Machine-learning estimates, not calculations

Q: What does surrogate HSE06 give for the iron–zirconium complex (Feᵢ–Zr_Hf) in m-hafnium dioxide?
A: The binding energy (positive if they attract) (Zr_Hf(0) + Fe_i(+3) → Zr_Hf–Fe_i(+3)) is 0.04 eV.

Task: estimate the ML-estimated HSE06 result for the nitrogen–boron complex (N_Ge–B_Ge) in zinc-blende Si₀.₅Ge₀.₅ (alloy in an ordered configuration) (remark: shallow levels aren't counted).
Answer: transition level above valence band (0/-1) 0.59 eV

Task: estimate the surrogate HSE06 result for the silicon–boron complex (Si_In–B_In) in CuAu-I ordered In₀.₅Ga₀.₅As (alloy in an ordered configuration).
Answer: binding energy (positive if they attract) (B_In(0) + Si_In(+1) → B_In–Si_In(+1)) -0.14 eV

Task: estimate the estimated HSE06 result for the iron–germanium complex (Feᵢ–Ge_Si) in low quartz (silicon(IV) oxide).
Answer: binding energy (positive if they attract) (Fermi level at mid-gap) 0.13 eV